ML estimates for real and hypothetical materials (not first-principles results):

compound, method, interface energy [J/m²]
LaS on Si(001), ML-r2SCAN, 0.9